Machine-learning estimates, not calculations

- zircon-type HfO$_4$Si, (Mo$_{Si}$ + Na$_{Hf}$) complex: ML-predicted HSE06 (remark: shallow levels aren't counted) charge-state transition level (1-/2-) referenced to the VBM 4.12 eV
- 4H-CSi, (I$_{Si}$ + P$_{C}$) complex: surrogate HSE06 (remark: shallow levels aren't counted) charge-state transition level (0/1-) referenced to the VBM 2.63 eV
- A-type La$_2$O$_3$, (W$_{La}$ + Zr$_{La}$) complex: estimated HSE06 (remark: shallow levels aren't counted) charge-state transition level (2+/1+) referenced to the VBM 4.2 eV
- monoclinic HfO$_2$, (In$_{Hf}$ + Mn$_{i}$) complex: ML-HSE06 (remark: shallow levels aren't counted) charge-state transition level (4+/3+) referenced to the VBM 0.9 eV
- C (Fd-3m), Se on C's site next to interstitial Ni: ML-predicted HSE06 (remark: shallow levels aren't counted) charge-state transition level (2+/1+) referenced to the VBM 1.19 eV
- GaN, (As$_{N}$ + P$_{Ga}$) complex: estimated HSE06 (remark: shallow levels aren't counted) charge-state transition level (2+/0) referenced to the VBM 2.7 eV
- AsGa, (Si$_{As}$ + Ni$_{i}$) complex: ML-predicted HSE06 (remark: shallow levels aren't counted) charge-state transition level (0/1-) referenced to the VBM 0.57 eV
- MgO, (Al$_{Mg}$ + O$_{Mg}$) complex: ML-estimated HSE06 (remark: shallow levels aren't counted) charge-state transition level (3+/2+) referenced to the VBM 1.7 eV
- bixbyite In$_2$O$_3$ (Ia$\bar{3}$, no. 206), (Cd$_{In}$ + Hf$_{In}$) complex: ML-estimated HSE06 (remark: shallow levels aren't counted) charge-state transition level (1+/0) referenced to the VBM 0.41 eV
- monoclinic O$_2$Zr, (Lu$_{Zr}$ + Zn$_{Zr}$) complex: ML-HSE06 (remark: shallow levels aren't counted) charge-state transition level (0/1-) referenced to the VBM 0.86 eV
- alpha-Al$_2$O$_3$ (R$\bar{3}$c, no. 167), (Ca$_{Al}$ + Cu$_{Al}$) complex: ML-estimated HSE06 (remark: shallow levels aren't counted) charge-state transition level (1+/0) referenced to the VBM 0.65 eV
- Si, (Ba$_{Si}$ + Ge$_{Si}$) complex: ML-HSE06 (remark: shallow levels aren't counted) charge-state transition level (0/1-) referenced to the VBM 0.97 eV
- Cu2O (Pn-3m), W on Cu's site next to interstitial Be: ML-HSE06 (remark: shallow levels aren't counted) charge-state transition level (1+/0) referenced to the VBM 1.47 eV
- Ge, (Te$_{Ge}$ + Cr$_{i}$) complex: ML-HSE06 (remark: shallow levels aren't counted) charge-state transition level (2+/1+) referenced to the VBM 0.61 eV
- OZn, (F$_{O}$ + N$_{O}$) complex: ML-predicted HSE06 (remark: shallow levels aren't counted) charge-state transition level (4+/1+) referenced to the VBM 0.04 eV
- SeZn, (N$_{Se}$ + Sn$_{Zn}$) complex: surrogate HSE06 (remark: shallow levels aren't counted) charge-state transition level (1+/1-) referenced to the VBM 1.98 eV
- beta-Ga2O3 (C2/m), Be on Ga's site next to Lu on Ga's site: surrogate HSE06 (remark: shallow levels aren't counted) charge-state transition level (0/1-) referenced to the VBM 1.23 eV
- rutile SnO2 (P42/mnm), As on O's site next to Si on O's site: ML-HSE06 (remark: shallow levels aren't counted) charge-state transition level (1+/1-) referenced to the VBM 2.77 eV
- wurtzite AlN (P63mc), vacancy of N next to interstitial Be: ML-estimated HSE06 (remark: shallow levels aren't counted) charge-state transition level (0/1-) referenced to the VBM 4.89 eV
- ordered Hf$_{0.5}$Zr$_{0.5}$O$_2$ (Pc, no. 7), (Ge$_{Zr}$ + W$_{Hf}$) complex, ordered mixed crystal: surrogate HSE06 (remark: shallow levels aren't counted) charge-state transition level (3-/4-) referenced to the VBM 5.19 eV
- zinc-blende ZnS (F-43m), Sb on Zn's site next to interstitial Cl: ML-estimated HSE06 (remark: shallow levels aren't counted) charge-state transition level (1+/0) referenced to the VBM 0.6 eV
- GaInO$_4$Zn (P2/m, no. 10), (As$_{Ga}$ + S$_{O}$) complex, ordered mixed crystal: estimated HSE06 (remark: shallow levels aren't counted) charge-state transition level (6+/4+) referenced to the VBM 0.15 eV
- anatase O$_2$Ti (I4$_1$/amd, no. 141), (P$_{Ti}$ + Y$_{Ti}$) complex: estimated HSE06 (remark: shallow levels aren't counted) charge-state transition level (1+/0) referenced to the VBM 0.97 eV
- BN (F$\bar{4}$3m, no. 216), (In$_{B}$ + W$_{B}$) complex: ML-predicted HSE06 (remark: shallow levels aren't counted) charge-state transition level (2+/1+) referenced to the VBM 2.51 eV